Sr8Bi5Mg3O24 in Pm-3m, neutral O vacancy, O-rich by ML-r2SCAN meta-GGA → formation energy E<sub>f</sub> -0.13 eV
La<sub>4</sub>Al<sub>2</sub>O<sub>9</sub> in P2<sub>1</sub>/c, monoclinic, Cr substitutional on Al (Cr<sub>Al</sub>) by ML-HSE06 hybrid DFT (remark: further charges may be stable) → acceptor ionization energy (-1/0) 4.31 eV
Y<sub>8</sub>P<sub>3</sub>Te<sub>4</sub>S in C222, orthorhombic by ML-r2SCAN meta-GGA → resistivity ρ at 300 K 40.0 micro-ohm cm
Li<sub>3</sub>InSiSe<sub>5</sub> in Pna2<sub>1</sub>, orthorhombic, calculated at 300 K by ML-r²SCAN+rVV10 → isotopically pure lattice thermal conductivity 2.84 W m-1 K-1
Cs<sub>3</sub>TaSe<sub>4</sub> in I-43m, cubic by ML-GW (G0W0@r²SCAN) → estimated energy gap 4.26 eV
Pt<sub>9</sub>Al<sub>2</sub>Sn in P4/mmm, tetragonal by ML-r2SCAN meta-GGA → E<sub>f</sub> -0.62 eV per atom
RhZnSn in I4/mmm, tetragonal by ML-r2SCAN meta-GGA → rigidity modulus 47.5 GPa
CrRuPt2 in P4/mmm by ML-r2SCAN meta-GGA → bulk modulus K 243 GPa
LuSi on ZnS(110) by ML-r²SCAN with HSE06 band edges (remark: this method failed a lab check) → n-SBH 1.00 eV
amorphous Ba68Si32 oxide by ML-r2SCAN meta-GGA (remark: a learned potential made the glass) → static dielectric constant 13.7
As2S3 in P21/c, F on S's site by ML-r²SCAN+rVV10 with HSE06 band edges (remark: further charges may be stable) → (0/+1) CTL above the VBM 1.30 eV
Sc<sub>2</sub>Ge<sub>5</sub> in P-6, hexagonal, Sc_Ge–Ge_Sc double antisite, charge: 0 by ML-r2SCAN meta-GGA → close anti-site pair energy 2.16 eV
C<sub>20</sub>H<sub>42</sub>S<sub>2</sub> in C222<sub>1</sub>, orthorhombic, neutral S vacancy (V<sub>S</sub>), S-rich by ML-r2SCAN meta-GGA → formation energy E<sub>f</sub> 1.64 eV
Sr0.5Pb0.5Ti0.75Ge0.25O3/NaSbO3 on PbSnO3(001) by an ML model of a dielectric-dependent hybrid with spin–orbit coupling (remark: this method failed a lab check) → E<sub>v</sub>(Sr<sub>0.5</sub>Pb<sub>0.5</sub>Ti<sub>0.75</sub>Ge<sub>0.25</sub>O<sub>3</sub>) - E<sub>v</sub>(NaSbO<sub>3</sub>) 1.33 eV
NaCuNpTe<sub>3</sub> in Cmcm, orthorhombic by ML-r²SCAN+rVV10 → estimated energy gap 0.55 eV
GaN/a-Pr<sub>0.7</sub>Si<sub>0.3</sub>O<sub>1.65</sub> interface by ML-r²SCAN with hybrid band edges (remark: a learned potential made the glass; this method failed a lab check; 4f levels left out) → conduction-edge offset (Pr<sub>0.7</sub>Si<sub>0.3</sub>O<sub>1.65</sub> relative to GaN) 2.20 eV
Si<sub>17.2</sub>Al<sub>16.8</sub>Sc<sub>2.6</sub>O<sub>63.4</sub> glass by ML-r2SCAN meta-GGA (remark: a learned potential made the glass) → estimated E<sub>g</sub> (with band tails) 4.37 eV
NaFeF<sub>4</sub> in Pmma, orthorhombic by ML-r²SCAN+U+rVV10 → E<sub>f</sub> -2.76 eV per atom
La<sub>9</sub>In<sub>2</sub>Sb<sub>5</sub>As<sub>3</sub> in P-6m2, hexagonal by ML-r²SCAN+rVV10 → ħω_p 1.85 eV
Zr3Sb2Pd31Pt15 in Fmmm by ML-r2SCAN meta-GGA → bulk modulus K 201 GPa
Fm-3m Al(100) on P-31m BaSb2O6(11-20) by ML-r²SCAN+rVV10 with HSE06 band edges (remark: this method failed a lab check) → n-SBH 0.37 eV
In<sub>4</sub>WO<sub>5</sub>(0001) in P-3m1, trigonal by ML-r²SCAN+rVV10 → work function 3.94 eV
Pm-3m VTc(100) contact to P4<sub>2</sub>/mnm TiO<sub>2</sub>(101) by ML-r²SCAN+rVV10 with HSE06 band edges (remark: this method failed a lab check) → n-SBH 0.60 eV
P4<sub>2</sub>/nmc ZrO<sub>2</sub>(001)/R-3m ScAlCO(01-12) heterostructure by ML-r²SCAN+rVV10 with HSE06 band edges → E<sub>v</sub>(ZrO<sub>2</sub>) - E<sub>v</sub>(ScAlCO) -4.46 eV
Nd2Sn2O7 in Fd-3m, O migration by the vacancy mechanism, charge: -2, path: the easiest by ML-r²SCAN on a learned potential's paths → migration barrier 0.79 eV
VS4 in C2/c, (10-1) surface, from the bulk band edges by ML-HSE06 hybrid DFT → ionization potential (IP) 5.68 eV
Ga<sub>0.4375</sub>In<sub>0.5625</sub>As–Ga<sub>0.75</sub>In<sub>0.25</sub>As heterointerface, pseudomorphic on CdS<sub>0.1875</sub>Te<sub>0.8125</sub>(110) by ML-HSE06 with spin–orbit coupling (remark: this method failed a lab check) → E<sub>c</sub>(In<sub>0.25</sub>Ga<sub>0.75</sub>As) - E<sub>c</sub>(In<sub>0.5625</sub>Ga<sub>0.4375</sub>As) -0.01 eV
MgSn<sub>3</sub>O<sub>6</sub> in R-3, rhombohedral by ML-HSE06 hybrid DFT → estimated energy gap 2.32 eV
silicon-arsenic-tellurium-selenium glass (18 at.% Si, 14 at.% As, 59 at.% Te and 9 at.% Se) by ML-HSE06 hybrid DFT (remark: a learned potential made the glass) → estimated energy gap excluding band tails 1.61 eV
BaRuZn<sub>2</sub>In in R-3, rhombohedral by ML-r2SCAN meta-GGA → bulk modulus K 57 GPa
Sc3CoCu in Fmmm, (100) surface by ML-RPBE → E<sub>ad</sub> of H using RPBE -0.81 eV
Mg<sub>4</sub>Fe<sub>3</sub>Ag<sub>10</sub>O<sub>23</sub> in P-1, triclinic by ML-r²SCAN+U+rVV10 → rigidity modulus 44.3 GPa